Estimated by a model fitted to DFT

Within surrogate r2SCAN+rVV10, a film of Tm<sub>2</sub>O<sub>2</sub>S(01-11) on tetragonal GeO<sub>2</sub>(100) is found to have a W<sub>sep</sub> of 0.77 J/m^2.

V-terminated SrVO<sub>3</sub>(001) covered by AgMg(110) was studied in surrogate r2SCAN+rVV10 (remark: this method has passed no lab check, and failed one on pairs that react), where its W<sub>sep</sub> equals 1.34 J/m^2.

Within surrogate r2SCAN+rVV10, a film of Pt<sub>2</sub>Si(100) on BaZnOS(010) (remark: this method failed a lab check: work of separation) is found to have a W<sub>sep</sub> of 1.2 J/m^2.

Within surrogate r2SCAN+rVV10, Fm-3m CoSi2(110) on C2/c Ta6S(100) is found to have a W<sub>sep</sub> of 3.87 J/m^2.

Within surrogate r2SCAN+rVV10, a film of SiS<sub>2</sub>(010) on CaCN<sub>2</sub>(01-12) is found to have a W<sub>sep</sub> of 0.24 J/m^2.

Within surrogate r2SCAN+rVV10, I41/amd LuPO4(110) on Pnma Ca2Si(100) is found to have a W<sub>sep</sub> of 0.72 J/m^2.

a film of FePt(001) on BaAg<sub>5</sub>(0001) was studied in surrogate r2SCAN+rVV10, where its W<sub>sep</sub> equals 2.63 J/m^2.

a film of MoP<sub>2</sub>(010) on Fe(110) was studied in surrogate r2SCAN+rVV10, where its W<sub>sep</sub> equals 3.35 J/m^2.